Estimated by a model fitted to DFT

surrogate r2SCAN+rVV10 run on Fm-3m YP(100) on P3121 Te(10-10) (remark: this method failed a lab check: work of separation) finished: work of separation = 0.57 J/m²
surrogate r2SCAN+rVV10 run on Pm-3m TiRu(100) on Fm-3m PbS(110) (remark: this method failed a lab check: work of separation) finished: work of separation = 2.4 J/m²
surrogate r2SCAN+rVV10 run on oP₁₀-CrB₄(001)/trigonal La₂O₂S(0001) interface (remark: this method failed a lab check: work of separation) finished: work of separation = 1.72 J/m²
surrogate r2SCAN+rVV10 run on tetragonal Mo₂B(101)/cubic HfRu(110) interface finished: work of separation = 4.78 J/m²
surrogate r2SCAN+rVV10 run on hexagonal Re(0001)/tetragonal HfO₂(001) interface (remark: this method failed a lab check: work of separation) finished: work of separation = 1.39 J/m²
surrogate r2SCAN+rVV10 run on I4/mcm Cr5B3(001) on Pnma NaMgF3(101) (remark: this method failed a lab check: work of separation) finished: work of separation = 1.71 J/m²
surrogate r2SCAN+rVV10 run on tetragonal CoSn₂(100)/L21 Co₂FeAl(110) interface finished: work of separation = 2.3 J/m²
surrogate r2SCAN+rVV10 run on cubic TaN(100)/tetragonal W₂B(001) interface finished: work of separation = 4.17 J/m²
surrogate r2SCAN+rVV10 run on monoclinic Ta₂Te₃(20-1)/tetragonal Na₂HgO₂(001) interface (remark: this method failed a lab check: work of separation) finished: work of separation = 0.26 J/m²
surrogate r2SCAN+rVV10 run on cubic Fe₄N(111)/hexagonal Ti₂AlC(0001) interface finished: work of separation = 5.25 J/m²
surrogate r2SCAN+rVV10 run on monoclinic NdS₂(100)/cubic PbTiO₃(110) interface finished: work of separation = 1.23 J/m²
surrogate r2SCAN+rVV10 run on Ti(0001) bonded to Pb-terminated PbTiO₃(100) (remark: this method failed a lab check: a work of adhesion's change between two substrates) finished: work of separation = 1.97 J/m²
surrogate r2SCAN+rVV10 run on Fm-3m LiF(100) on I41/amd Mg2NF(001) finished: work of separation = 1.26 J/m²
surrogate r2SCAN+rVV10 run on mullite-type Bi₂Al₄O₉(010)/half-Heusler YNiSb(110) interface finished: work of separation = 0.87 J/m²
surrogate r2SCAN+rVV10 run on Fm-3m Pd(100) on P3121 BaZnO2(10-10) (remark: this method failed a lab check: work of separation) finished: work of separation = 1.54 J/m²
surrogate r2SCAN+rVV10 run on rhombohedral LiPb(11-20)/rutile RuO₂(100) interface finished: work of separation = 1.82 J/m²
surrogate r2SCAN+rVV10 run on cubic Fe(100)/cubic BaSe(100) interface (remark: this method failed a lab check: work of separation) finished: work of separation = 0.8 J/m²
surrogate r2SCAN+rVV10 run on P63mc CdBr2(0001) on Pn-3m Ag2O(100) finished: work of separation = 0.49 J/m²
surrogate r2SCAN+rVV10 run on rhombohedral NaTmS₂(0001)/cubic GaAs(110) interface finished: work of separation = 0.27 J/m²
surrogate r2SCAN+rVV10 run on C2/m TaSb2(001) on P42/nmc ZrO2(100) (remark: this method failed a lab check: work of separation) finished: work of separation = 2 J/m²
surrogate r2SCAN+rVV10 run on P-3m1 PtTe2(0001) on Im-3m Nb(110) finished: work of separation = 2.07 J/m²
surrogate r2SCAN+rVV10 run on P63/mmc Ti3SiC2(0001) on Fm-3m GeTe(111) (remark: this method failed a lab check: work of separation) finished: work of separation = 3.05 J/m²
surrogate r2SCAN+rVV10 run on fcc Ni(110)/orthorhombic Sr₂Si(100) interface (remark: this method failed a lab check: work of separation) finished: work of separation = 2.33 J/m²
surrogate r2SCAN+rVV10 run on tetragonal WB(001)/trigonal Sb₂Te(0001) interface finished: work of separation = 1.23 J/m²